Surrogate-model predictions

compound  theory  remark  result
tetragonal CuAu(110) on top of NiAs-type RhTe(101̄1)  ML-estimated r2SCAN+rVV10  -  ideal work of separation (W_sep) 2 J/m^2
Cmcm FeAl6(111) on Pm-3m ZrRu(100)  ML-estimated r2SCAN+rVV10  -  ideal work of separation (W_sep) 4.9 J/m^2
CuPd(110)–WB(112) (α-MoB type) interface  ML-estimated r2SCAN+rVV10  this method has passed no lab check, and failed one on pairs that react  separation work 3.8 J/m^2
hexagonal HfB₂(112̄0) on top of hexagonal MoSe₂(0001)  ML-estimated r2SCAN+rVV10  this method failed a lab check: work of separation  ideal work of separation (W_sep) 0.8 J/m^2
Cmcm BaPd(010) on Fm-3m CsH(100)  ML-estimated r2SCAN+rVV10  this method failed a lab check: work of separation  ideal work of separation (W_sep) 0.6 J/m^2
F-43m ZnSe(100) on Pm-3m SrZrO3(100)  ML-estimated r2SCAN+rVV10  -  ideal work of separation (W_sep) 1.2 J/m^2
P42/mnm CrO2(101) on Pmc21 AlInN2(110) [wurtzite (10-10)]  ML-estimated r2SCAN+rVV10  this method failed a lab check: work of separation  ideal work of separation (W_sep) 1.8 J/m^2
tetragonal CuAlSe₂(110) on top of cubic ZrOS(110)  ML-estimated r2SCAN+rVV10  -  ideal work of separation (W_sep) 1.3 J/m^2